# Values estimated by a neural network for materials that may not exist (not first-principles results)

Compound; Space group; System; Theory; Remark; Result
YLiSb2TeS6; C2; -; ML-r²SCAN and r²SCAN+rVV10; -; static dielectric constant 22.4
film of tetragonal InGaP2(100) [zincblende (110)] on rhombohedral LaAlO3(01-12); -; -; ML-r²SCAN+rVV10; this method failed a lab check; ideal work of separation (W_sep) 1.45 J/m^2
Au2RhCu2Zn2V; P4/mmm; neutral vacant gold site (Va_Au), Au-rich growth conditions; ML-DFT-r2SCAN; -; defect formation enthalpy ΔH_f 0.86 eV
Hg3CrAl2Cl12; P-1; phosphorus replacing chromium (PCr), in the growth regime where the defect forms most readily; ML-r²SCAN with HSE06 band edges; further charges may be stable; defect formation energy with E_F halfway between the VBM and CBM 1.27 eV
CdSrPF; P4/nmm; neutral vacant fluorine site (VF), F-rich growth conditions; ML-DFT-r2SCAN; -; defect formation enthalpy ΔH_f 6.52 eV
Mn2KH6; Fm-3m; -; ML-DFT-r2SCAN; -; shear modulus of elasticity 36.9 GPa
NbLaNaKO5; P4/nmm; barium replacing lanthanum (BaLa); ML-DFT-HSE06; further charges may be stable; E(0/-1) - E_VBM 0.85 eV
Pt2Bi12LaBa3; Pmm2; -; ML-DFT-PBEsol; -; bulk modulus B 48.8 GPa
Sr0.5Pb0.5Zr0.25Ti0.75O3–LaScO3 heterointerface grown on KTa0.25Nb0.75O3(001); -; -; an ML model of a dielectric-dependent hybrid + spin-orbit coupling; this method failed a lab check; valence band step from LaScO3 to Sr0.5Pb0.5Zr0.25Ti0.75O3 0.85 eV
Nb2LiO4H; P21; -; ML-r²SCANh; -; formation enthalpy -2.40 eV per atom
Ba3MgAs2F2; P-1; -; ML-DFT-r2SCAN; -; formation enthalpy -2.37 eV per atom
InNaAs(10-1) surface; C2/m; from the bulk band edges; ML-DFT-HSE06; -; IP 3.79 eV